Estimated by a model fitted to DFT

R-3 ZnGeO3(0001) on P212121 As2O5(101); ML-estimated r2SCAN+rVV10; interfacial work of separation: 0.92 J/m²
film of Im3̄m niobium (110) on F4̄3m HoAuSn (110); ML-estimated r2SCAN+rVV10 (remark: this method failed a lab check: work of separation); interfacial work of separation: 3.21 J/m²
film of Cmc2₁ strontium pyroniobate (010) on Pbam Bi₂Al₄O₉ (010); ML-estimated r2SCAN+rVV10; interfacial work of separation: 0.74 J/m²
film of I4/mmm TaNi₂ (110) on Fm3̄m hafnium dodecaboride (111); ML-estimated r2SCAN+rVV10; interfacial work of separation: 5.65 J/m²
film of Fm3̄m rhodium (111) on Fm3̄m potassium telluride (111); ML-estimated r2SCAN+rVV10 (remark: this method failed a lab check: work of separation); interfacial work of separation: 1.11 J/m²
film of Im3̄m tungsten (110) on R3̄c indium fluoride (101̄4); ML-estimated r2SCAN+rVV10 (remark: this method failed a lab check: work of separation); interfacial work of separation: 2.04 J/m²
film of Im3̄m tungsten (100) on P2₁2₁2₁ silver metasilicate (001); ML-estimated r2SCAN+rVV10 (remark: this method failed a lab check: work of separation); interfacial work of separation: 3.3 J/m²
C2/m Sc2Si2O7(010) on P63/mmc LiO(10-10); ML-estimated r2SCAN+rVV10; interfacial work of separation: 1.07 J/m²
film of P6₃/mmc magnesium (101̄0) on P3₂21 silica (101̄0); ML-estimated r2SCAN+rVV10 (remark: this method failed a lab check: work of separation); interfacial work of separation: 2.81 J/m²
Tl(0001) on BN(0001) (layered boron nitride structure); ML-estimated r2SCAN+rVV10 (remark: this method failed its lab check); interfacial work of separation: 0.36 J/m²
film of Cmcm YGe (010) on P3̄m1 tantalum hemicarbide (011̄1); ML-estimated r2SCAN+rVV10; interfacial work of separation: 3.11 J/m²
film of P6₃/mmc BaAgP (101̄0) on F4̄3m silicon carbide (100); ML-estimated r2SCAN+rVV10; interfacial work of separation: 2.85 J/m²
film of P6̄m2 niobium nitride (101̄1) on Pm3̄m HoTl (100); ML-estimated r2SCAN+rVV10; interfacial work of separation: 3.39 J/m²
P42/mnm TiO2(101) on I41/amd NbBO4(110); ML-estimated r2SCAN+rVV10; interfacial work of separation: 1.72 J/m²
film of I4₁/amd tungsten monoboride (001) on Pnnm ruthenium diarsenide (101); ML-estimated r2SCAN+rVV10 (remark: this method failed a lab check: work of separation); interfacial work of separation: 2.97 J/m²
film of Im3̄m vanadium (110) on Pm3̄m TbMg (110); ML-estimated r2SCAN+rVV10; interfacial work of separation: 2.83 J/m²
film of Im3̄m vanadium (110) on P4/mbm rubidium tetrafluoroaluminate (100); ML-estimated r2SCAN+rVV10 (remark: this method failed a lab check: work of separation); interfacial work of separation: 0.57 J/m²
Ce(001) on TiC(001) (rock salt structure); ML-estimated r2SCAN+rVV10 (remark: this method has passed no lab check, and failed one on pairs that react); interfacial work of separation: 2.36 J/m²
film of Fm3̄m lanthanum (111) on Cmcm zirconium digermanide (001); ML-estimated r2SCAN+rVV10; interfacial work of separation: 2.48 J/m²
film of Pm3̄m LaMg (100) on Pnma ZrPtGe (001); ML-estimated r2SCAN+rVV10; interfacial work of separation: 3.48 J/m²
film of P2₁3 ruthenium monosilicide (110) on Fm3̄m rubidium chloride (100); ML-estimated r2SCAN+rVV10; interfacial work of separation: 0.33 J/m²
film of R3̄c calcium carbonate (0001) on Fm3̄m potassium telluride (111); ML-estimated r2SCAN+rVV10; interfacial work of separation: 0.34 J/m²
Fm-3m SrO(100) on Fd-3m La2Hf2O7(110); ML-estimated r2SCAN+rVV10; interfacial work of separation: 1.13 J/m²
Pm-3m ScPt3(100) on P21/c Co2Al9(001); ML-estimated r2SCAN+rVV10; interfacial work of separation: 4.87 J/m²